Compound & Symmetry & System & Functional & Remark & Charge-state transition level (-/0) referenced to the VBM [eV] \\
\hline
Li8TaNb7O24 & R3 & W on Ta's site & ML-HSE06 & further charges may be stable & 4.33 \\